Output of a DFT surrogate for known or invented materials (not simulated directly)

When Al4Au5 (P-3m1, No. 164) is calculated with ML-r2SCAN, the bare plasma frequency ω_pl is 5.99 eV.
When InTaZn2 (I4/mmm, No. 139) is calculated with ML-r2SCAN, the bare plasma frequency ω_pl is 4.59 eV.
When Au9AgPd2 (P4/mmm, No. 123) is calculated with ML-r2SCAN, the bare plasma frequency ω_pl is 6.98 eV.
When ordered Ba1.5Ca0.5Ga (Cmmm, No. 65) is calculated with ML-r2SCAN, the bare plasma frequency ω_pl is 2.71 eV.
When MnKSO6 (P312, No. 149) is calculated with ML-r2SCAN, the bare plasma frequency ω_pl is 0.61 eV.
We ran ML-r2SCAN on Ir7ZnAl17Ti8Y3 (Imm2, No. 44) and found that its bare plasma frequency ω_pl is 1.72 eV.
When Cu3La2Sr (P4/mmm, No. 123) is calculated with ML-r2SCAN, the bare plasma frequency ω_pl is 4.32 eV.
When NiSi (Cm) is calculated with ML-r2SCAN, the bare plasma frequency ω_pl is 4.55 eV.
When Bi4Pt3Pd (P-3m1, No. 164) is calculated with ML-r2SCAN, from the Fermi surface, the average plasma frequency is 6.03 eV.
We ran ML-r2SCAN+rVV10 on Y7SnTe3PS2 (P-42m) and found that its bare plasma frequency ω_pl is 3.32 eV.
We ran ML-r2SCAN on Zn9Ir2Ru (P63/mmc, No. 194) and found that its bare plasma frequency ω_pl is 4.06 eV.
When TaIr6Ni5 (Immm, No. 71) is calculated with ML-r2SCAN, the bare plasma frequency ω_pl is 3.94 eV.
When AlCoVB6 (Pbam, No. 55) is calculated with ML-r2SCAN, the bare plasma frequency ω_pl is 2.66 eV.
When Ti6FN2 (P-31m, No. 162) is calculated with ML-r2SCAN, the Drude plasma frequency calculated with r2SCAN is 2.68 eV.
When AgCuZr4 (P4/mmm, No. 123) is calculated with ML-r2SCAN, the bare plasma frequency ω_pl is 3.33 eV.
When Nb2SnBiSeS (Fmmm) is calculated with ML-r2SCAN, the bare plasma frequency ω_pl is 3.29 eV.
When In2LaSc (P4/mmm, No. 123) is calculated with ML-r2SCAN, the bare plasma frequency ω_pl is 3.64 eV.
We ran ML-r2SCAN on ordered Y3Hf1.5Zr4.5ScZn4 (R3m, No. 160) and found that its bare plasma frequency ω_pl is 1.87 eV.
When Sr2Mg7Sc6InPd7 (P4mm) is calculated with ML-r2SCAN, the bare plasma frequency ω_pl is 3.34 eV.
When ordered PrHfTe2.4Se1.6 (P-3m1, No. 164) is calculated with ML-r2SCAN+rVV10, the bare plasma frequency ω_pl is 1.96 eV.
We ran ML-r2SCAN on Sn6Sr9O10F5 (Cmcm, No. 63) and found that its bare plasma frequency ω_pl is 1.88 eV.
We ran ML-r2SCAN on Cr3NiLu2 (Fmm2) and found that its bare plasma frequency ω_pl is 2.14 eV.
We ran ML-r2SCAN on GaAu3Sn2Ge4 (P4/nmm, No. 129) and found that its bare plasma frequency ω_pl is 5.55 eV.
When Sn4Cu4Zr3 (Cmmm, No. 65) is calculated with ML-r2SCAN, the Drude plasma frequency calculated with r2SCAN is 3.05 eV.